crystal  space group  method  wavelength (dip in reflectance) [nm]
La3Ti4Ge4  Immm  ML-r2SCAN meta-GGA  547
Zr5MnSb2  I4/mcm  ML-r2SCAN meta-GGA  434